Estimates for ideal, clean interfaces

{"formula": "Co2Si(001) deposited on Sc2O2S(0001)", "xc": "ML-r2SCAN+rVV10", "remark": "this method failed a lab check: work of separation", "work of separation [J/m²]": 0.99}
{"formula": "Ti(0001) deposited on CsF(100)", "xc": "ML-r2SCAN+rVV10", "remark": "this method failed a lab check: work of separation", "work of separation [J/m²]": 0.7}
{"formula": "Cmcm YSi(010) on Fm-3m Cu(111)", "xc": "ML-r2SCAN+rVV10", "work of separation [J/m²]": 2.39}
{"formula": "Ta2Te3(20-1) deposited on Nb3Te(100)", "xc": "ML-r2SCAN+rVV10", "work of separation [J/m²]": 1.65}